Surrogate-model predictions for possibly hypothetical materials:

ML-r²SCAN run on BeSiN2 (P-1), neutral Be vacancy, Be-rich finished: formation energy = 6.5 eV
ML-r²SCAN run on MgPd2 (I4/mmm), (001) surface finished: WF = 4.6 eV
ML-r²SCAN+rVV10 run on a-Sn₀.₄₅Zn₀.₃₃Ge₀.₂₂O₁.₆₇ (remark: a learned potential made the glass) finished: E_form = -1.7 eV atom⁻¹
ML-r²SCAN+rVV10 run on amorphous (SiO2)0.646(BaO)0.296(Ta2O5)0.058 (remark: a learned potential made the glass) finished: mass density (ρ) = 4.0 g/cm^3
ML-r²SCAN run on fcc elemental silver, dilute Ti solute finished: solution energy E_sol (elemental solute reference) = 0.6 eV
ML-r²SCAN with hybrid band edges run on amorphous B1O0.6N0.6 on 4H-SiC (remark: a learned potential made the glass; this method failed a lab check) finished: conduction band lineup (B₁O₀.₆N₀.₆ measured from 4H-SiC) = 3.1 eV
ML-r²SCAN run on rhombohedral Li₃Na₅Ba₂At₃Br₉ (#146) finished: conduction-band effective mass = 0.4 m₀
ML-r²SCAN with hybrid band edges run on amorphous Ga0.5Zr0.5O1.5N0.17 on 4H-SiC (remark: a learned potential made the glass; this method failed a lab check) finished: conduction band lineup (Ga₀.₅Zr₀.₅O₁.₅N₀.₁₇ measured from 4H-SiC) = 0.2 eV
ML-r²SCAN run on rhombohedral dititanium carbide (Ti₂C) (#166) finished: modulus of rigidity = 69 GPa
ML-HSE06 run on monoclinic TiMgCs₂O₄ (#7) finished: predicted bandgap = 5.8 eV
ML-HSEsol run on SnSO4 (P21/m) finished: high-frequency dielectric constant = 3.2
ML-r²SCAN+rVV10 run on amorphous Ge18Sb31Sn48Te3 (remark: a learned potential made the glass) finished: E_form = 0.1 eV atom⁻¹
ML-r²SCAN+rVV10 run on triclinic ordered K₀.₅Na₂.₅Cl₄ (#2) finished: effective hole mass = 6 m₀
ML-r²SCAN+rVV10 run on orthorhombic Pt₅Y₃Si(110) surface (#74) finished: surface energy = 1.7 J/m^2
ML-r²SCAN run on trigonal Na₆AlAg₈P₃Pt₉ (#156) finished: electrical resistivity at 300 K = 19 micro-ohm cm
an ML model of a dielectric-dependent hybrid + SOC run on interface of SrHfO₃ with KNbO₃ on La₀.₅Bi₀.₅Ga₀.₂₅Sc₀.₇₅O₃(001) (remark: this method failed a lab check) finished: conduction band lineup (KNbO₃ measured from SrHfO₃) = -3.0 eV
ML-HSE06 on a learned potential's paths run on hexagonal barium tetratitanate (BaTi₄O₉) (#188), diffusion of interstitial barium, ion charge: 2, path: the easiest finished: diffusion energy barrier = 3.2 eV
ML-r²SCAN run on tetragonal Rh₂Ni₂Cu₇Zn (#123) finished: predicted bandgap = 0.0 eV
ML-r²SCAN on a learned potential's paths run on Ti2CBi2 (R-3m), Ti migration by the vacancy mechanism, path: the easiest finished: diffusion energy barrier = 2.0 eV
ML-r²SCAN+U run on monoclinic V₄Sr₂Ba₂Te₇O₇ (#3) finished: bulk modulus = 28 GPa
ML-r²SCAN run on amorphous Sn74W14Ge12 oxide (remark: a learned potential made the glass) finished: static relative permittivity = 14
ML-r²SCAN+U+rVV10 run on monoclinic Fe₂NiCl₆ (#15) finished: effective hole mass = 14 m₀
ML-r²SCAN run on cubic Rb₂Cs (#227) finished: Drude plasma energy ħΩ_p = 2.9 eV
ML-HSE06 + SOC run on interface of In₀.₁₂₅Ga₀.₈₇₅As₀.₅P₀.₅ with AlAs₀.₅Sb₀.₅ on In₀.₆₂₅Al₀.₃₇₅As(001) (remark: this method failed a lab check) finished: valence band lineup (In₀.₁₂₅Ga₀.₈₇₅As₀.₅P₀.₅ measured from AlAs₀.₅Sb₀.₅) = 0.1 eV
ML-r²SCAN run on orthorhombic Ru₂MoV₃ (#71), neutral vanadium-site vacancy (v_{V}), V-rich finished: formation energy = 2.9 eV
ML-r²SCAN+rVV10 with HSE06 band edges run on Sr(111) in contact with SiO₂(110) (rutile type) finished: Schottky barrier Φn = 2.5 eV
ML-r²SCAN+rVV10 run on Fm-3m Pt(100) on P4/mmm MnPd(110) (remark: this method failed a lab check) finished: ideal work of separation (W_sep) = 4.4 J/m^2
an ML model of a learned potential run on a-Ga₀.₁₁As₀.₄₄S₀.₄₅ finished: mass density (ρ) = 3.5 g/cm^3
ML-r²SCAN run on Ti₃Pd₅ contact to H-terminated diamond(111) finished: interface energy = 0.6 J/m^2
ML-HSE06 run on CaAl4S7 (Pmn21), Sc on Ca's site (remark: further charges may be stable) finished: E(0/+) - E_VBM = 2.9 eV
ML-r²SCAN+rVV10 run on fluorite CaF₂(110) grown on orthorhombic Ni₂Ge(101), fit 3 (remark: this method failed a lab check) finished: ideal work of separation (W_sep) = 0.7 J/m^2
ML-r²SCAN run on Zn2Ga7Al2 (C2/m) finished: Drude plasma energy ħΩ_p = 7.6 eV